Compound & Space group & Theory & ΔE$_{f}$ [eV/atom] \\
\hline
hexagonal O4 Pb3 Sr1 & P-62c & ML-r²SCAN & -1.63 \\